A fitted model's guesses for known or invented materials:

Task: estimate the ML-r2SCAN with spin–orbit coupling result for tetragonal FrAlH4 (space group I41/amd, No. 141).
Answer: Eg (r2SCAN+SOC) 5.02 eV

Q: What does ML-r2SCAN with spin–orbit coupling give for monoclinic RbSeH (space group P21/m, No. 11)?
A: The Eg (r2SCAN+SOC) is 3.03 eV.

Task: estimate the ML-r2SCAN with spin–orbit coupling result for N2H2O4 (space group P21/c).
Answer: Eg (r2SCAN+SOC) 3.62 eV

Task: estimate the ML-r2SCAN with spin–orbit coupling result for La2GeNbN5 (space group Cmc21).
Answer: Eg (r2SCAN+SOC) 0.78 eV